Formula; Space group; Functional; Compression modulus [GPa]
Cs2AcBiSe4; P2/m; ML-r²SCAN+rVV10; 34.7
ScFe2Co4Al; P4/mmm; ML-r²SCAN; 166
Fe2W3O12; P2/m; ML-r²SCAN+U; 47.5
CB2; P63/mmc; ML-r²SCAN; 265